Estimated by a model fitted to DFT

crystal; method; remark; interfacial work of separation [J/m2]
silver (001) on a Li-ended γ-LiAlO2-type lithium aluminate (101) substrate; ML-r2SCAN+rVV10; this method failed a lab check: a work of adhesion's change between two substrates; 0.5